rhombohedral BaPdAgCu [R3m]
functional: ML-DFT (r2SCAN)
bare plasma frequency ωpl: 4.57 eV

orthorhombic Li2Ge4S9 [Imm2]
functional: ML-DFT (r2SCAN)
modulus of rigidity: 13.9 GPa